Surrogate-model predictions

## GaAs, Ta-N pair (Ta_Ga–N_i)
estimated HSE06 results
pairing energy (Ta_Ga• + N_i× ⇌ (Ta_Ga-N_i)•, positive = bound): 1.25 eV

## monoclinic Ga2O3, Al-N pair (AlGa–NO)
surrogate HSE06 results
pairing energy (Fermi level at the host's own trapped hole's level, positive = bound): -0.53 eV

## rhombohedral perovskite AlLaO3, Sn-vacancy pair (SnLa–VAl)
ML-estimated HSE06 results
pairing energy (Sn_La′ + V_Al′′′ ⇌ (Sn_La-V_Al)′′′′, positive = bound): -0.1 eV

## alpha-Al2O3 in R-3c, Li-K pair (Li_Al–K_i)
ML-HSE06 results
remark: shallow levels aren't counted
double donor level (2+/+) above E_v: 0.34 eV

## La2O3 in P-3m1, I migration by the interstitial mechanism, hexagonal, charge +1
ML-estimated r²SCAN results
migration barrier: 0.94 eV

## GaN, P-Sr pair (PN–SrGa)
estimated HSE06 results
remark: shallow levels aren't counted
transition level (4+/+) above E_v: 0.48 eV

## quartz (SiO2) in P3_221, Lu-Zr pair (LuSi–ZrSi)
surrogate HSE06 results
remark: shallow levels aren't counted
donor level (+/0) above E_v: 1.02 eV

## cubic BAs in F-43m, Be-Ga pair (BeB–GaB)
estimated HSE06 results
pairing energy (Be_B′ + Ga_B× + h⁺ ⇌ (Be_B-Ga_B)×, positive = bound): 0.1 eV

## ZnGaInO4 in P2/m, As-W pair (AsO–WZn), modeled as an ordered alloy
ML-estimated HSE06 results
pairing energy (As_O• + W_Zn•••• ⇌ (As_O-W_Zn)•••••, positive = bound): -0.58 eV

## Cu2O in Pn-3m, P diffusing interstitially, cuprite, charge state +1
estimated r²SCAN results
migration barrier: 0.86 eV

## bixbyite In2O3, Ga-La pair (GaIn–LaIn)
ML-HSE06 results
remark: shallow levels aren't counted
donor level (+/0) above E_v: 0.6 eV

## monoclinic HfO2 in P21/c, Al on Hf's site next to Te on O's site
surrogate HSE06 results
remark: shallow levels aren't counted
transition level (+/-) above E_v: 2.43 eV

## rutile GeO2, Be-Fe pair (Be_i–Fe_i)
ML-predicted HSE06 results
pairing energy (Be_i•• + Fe_i•• ⇌ (Be_i-Fe_i)••••, positive = bound): -1.01 eV

## hexagonal BN, Si-F pair (Si_B–F_i)
ML-estimated HSE06 results
remark: shallow levels aren't counted
transition level (0/2-) above E_v: 4.78 eV

## ordered Hf0.5Zr0.5O2 in Pc, F-H pair (F_i–H_i), modeled as an ordered alloy
ML-estimated HSE06 results
remark: shallow levels aren't counted
donor ionization energy (+/0): 4.68 eV

## SiC in P63mc, Na migration by the vacancy mechanism, 4H, on Si's site, paired with a vacancy of Si, charge -2
surrogate HSE06 results
migration barrier: 3.89 eV